crystal & space group & method & room-temperature resistivity [μΩ cm] \\
\hline
BaMg6Zn2 & P4/mmm & ML-r2SCAN meta-GGA & 14.7 \\
B2N4Nd3 & Immm & ML-r2SCAN meta-GGA & 33.3 \\
Te3Ir5 & Cmmm & ML-DFT (PBEsol) & 43.0 \\
Ba2InO5Y4 & Immm & ML-r2SCAN meta-GGA & 59 \\
CdMo2 & C2/m & ML-DFT (PBEsol) & 22.5 \\
Sc3O2N & Immm & ML-r2SCAN meta-GGA & 16.3 \\
P2N & P-3m1 & ML-r2SCAN meta-GGA & 25.2 \\
CaN2Si2Sr2 & P2_1/m & ML-r2SCAN meta-GGA & 31.3 \\
Mo2Ni3Ti6U10 & P2_1/c & ML-r2SCAN meta-GGA & 170 \\
Al3Au3Ca2Ge3Ir & Imm2 & ML-r2SCAN meta-GGA & 29.6 \\
LaAu4 & I4/m & ML-r2SCAN meta-GGA & 23.4 \\
Zr3BN2 & Cmcm & ML-r2SCAN meta-GGA & 32.3 \\
Ge2ScZn2 & P-3m1 & ML-DFT (PBEsol) & 22.2 \\
Al2Ge4Mn6Y3Zr & P3 & ML-r2SCAN meta-GGA & 163 \\
Au3In3Sr & Pmmn & ML-PBEsol with spin–orbit coupling & 25.0 \\
Al9Ba4Pd12Sr2 & P2_1/m & ML-DFT (PBEsol) & 56 \\
Ca2P3Pd6 & P4/mbm & ML-PBEsol with spin–orbit coupling & 57 \\
HfTe2 & P63mc & ML-PBEsol with spin–orbit coupling & 68 \\
B3VZr & Cmcm & ML-DFT (PBEsol) & 11.0 \\
Cu3CoAl9Si5 & P-62m & ML-r2SCAN meta-GGA & 17.6 \\
LaTl3 & Pm-3m & ML-DFT (PBEsol) & 20.9 \\
CdRhZr2 & P4mm & ML-r2SCAN meta-GGA & 25.7 \\
Cu9NiPd6Ru & Cmme & ML-DFT (PBEsol) & 7.1 \\
Hf3N4Ti & P3m1 & ML-r2SCAN meta-GGA & 33.8 \\
Ni8In2C3 & Pmmn & ML-DFT (PBEsol) & 36.0 \\
Sr3Ni2Ge2 & Immm & ML-PBEsol with spin–orbit coupling & 55 \\
Mn3Ga2Mg2 & I4mm & ML-DFT (PBEsol) & 47 \\
La8Sb3Se9Y4 & I-4m2 & ML-PBEsol with spin–orbit coupling & 34.1 \\
Al8CdTi5 & Pmmm & ML-r2SCAN meta-GGA & 29.7 \\
Be7Ni2Ta3 & R3m & ML-r2SCAN meta-GGA & 39.0 \\
AsMn2Te & Pna2_1 & ML-DFT (PBEsol) & 119 \\
CdGe2Y2 & P4/mbm & ML-r2SCAN meta-GGA & 40.3 \\